A fitted model's guesses (not calculations):

ML-r2SCAN run on CrRu2 (Cmcm), (010) face finished: E_vac − EF = 4.59 eV